Crystal	Symmetry	Case	Functional	Remark	Result
zinc selenate (ZnSeO₄)	P2/c	-	ML-GW (G₀W₀@r2SCAN)	-	estimated band gap 3.45 eV
Pt₂La	Fd3̄m	-	ML-r2SCAN	-	electron-phonon resistivity at 300 K 30.2 μΩ·cm
AuAgSe	Fddd	-	ML-r2SCAN+rVV10	-	isotopically pure average lattice thermal conductivity at 300 K (r2SCAN, BTE) 0.65 W/(m·K)
AuO (102) surface	P4₂/mmc	-	ML-r2SCAN	-	vacuum work function 5.96 eV
Sr3Mg4Hg2Bi6	C2/m	-	ML-r2SCAN	-	shear modulus μ 18.1 GPa
amorphous Si96Ti4 oxide	-	-	ML-r2SCAN	a learned potential made the glass	estimated band gap (tail states included) 4.41 eV
La2CuPdMn4	Amm2	-	ML-r2SCAN	-	plasma frequency ω_p 2.09 eV
YTaO₄ (010) [P2/c] on a Te (101̄0) [P3₁21] substrate	-	-	ML-r2SCAN+rVV10 with HSE06 band edges	-	valence band discontinuity ΔE_v (positive if higher in YTaO₄) -3.72 eV
amorphous Fe58Y42 oxide	-	-	ML-r2SCAN+rVV10	a learned potential made the glass	Young's modulus E 106 GPa
AlMn₃Cr₅B₁₈	P3m1	-	ML-r2SCAN	-	bulk modulus 248 GPa
barium zirconium selenide (BaZrSe₃)	P6₃	(112̄0)-oriented surface	ML-r2SCAN+rVV10	-	ionisation energy 5.27 eV
Ba₂Ge₄RuPt (101) surface	Ima2	-	ML-r2SCAN	-	surface energy per unit area 0.74 J m⁻²
tungsten pentoxide (W₂O₅)	I4̄	(110)-oriented surface	ML-RPBE	-	adsorption energy of atomic oxygen at the GGA-RPBE level -1.16 eV
RuVAl₁₄Mg	P4₂/mnm	-	ML-r2SCAN	-	estimated band gap 0.00 eV
Ta₃TiN₄	Pm3̄m	neutral Ti vacancy, Ti-rich	ML-r2SCAN	-	E_f 1.08 eV
AgCr₂AlS₅	Cm	carriers: electrons	ML-HSE06 with spin-orbit coupling where it matters, over all directions	-	CBM effective mass 1.46 m_0